the interface of In0.0625Al0.9375As with In0.25Al0.75As, strained to GaSb (001) was studied in ML-HSE06+SOC (remark: this method failed a lab check), where its Ec(In0.25Al0.75As) - Ec(In0.0625Al0.9375As) equals 0.09 eV. Within ML-r2SCAN+rVV10, AgGa5Te8 (space group C2) is found to have an effective mass of a hole (m*h) of 0.53 mₑ. The (001) surface of RaCuSi2O6 (space group I4/mmm, no. 139) (from the bulk band edges) was studied in ML-r2SCAN, where its ionisation energy equals 3.57 eV. a-Se91Ge9 was studied in ML-r2SCAN+D3 (remark: a learned potential made the glass), where its formation energy per atom (ΔEf) equals 0.02 eV per atom. Within ML-r2SCAN, LaMgAg2Au4 (space group R-3m, no. 166) is found to have a formation energy per atom of -0.46 eV per atom. CoSi on ZnSe(110) was studied in ML-r2SCAN, where its areal energy density of the interface equals 2.08 J/m². MgPdRh2O6 (space group Cmmm) was studied in ML-HSE06, where its predicted bandgap energy equals 0.00 eV. Within ML-r2SCAN, LaMn5Si3 (space group Cmcm, no. 63) is found to have a formation energy per atom of -0.41 eV per atom. the interface of MgS0.9375Se0.0625 with AlAs0.6875P0.3125, strained to GaAs (001) was studied in ML-HSE06+SOC (remark: this method failed a lab check), where its Ev(MgS0.9375Se0.0625) - Ev(AlAs0.6875P0.3125) equals -1.97 eV. Within ML-r2SCAN+rVV10, a film of zinc(0001) on niobium monoboride (111) (CrB type) (remark: this method failed a lab check) is found to have a separation work of 2.61 J/m². Cd on the Ag site in BaSrAg2S2F2 (space group P4mm, no. 99) was studied in ML-DD-RSH-CAM (remark: further charges may be stable), where its (+/0) thermodynamic transition level above the valence band edge equals 3.02 eV. Within an ML model of the study of adsorption in HSE06+D4 (starting from r2SCAN's structures), the (100) surface of RuIr2O7 (space group C2221, no. 20) is found to have a ΔE_H* (HSE06+D4) of -2.02 eV. SrBi6O4(PO4)4 (space group P-1, no. 2) (at 300 K) was studied in ML-r2SCAN, where its isotopically pure lattice thermal conductivity equals 1.10 W/(m K). Within ML-r2SCAN, TiNbSn2As2 (space group P4mm) is found to have a ħω_p of 3.10 eV. Within ML-r2SCAN, TlCaF5 (space group C2/c) is found to have an electron effective mass m* of 0.76 mₑ. Within ML-r2SCAN+rVV10, BeCdBiSbI4 (space group Pnma, no. 62) is found to have an effective mass of a hole (m*h) of 0.76 mₑ.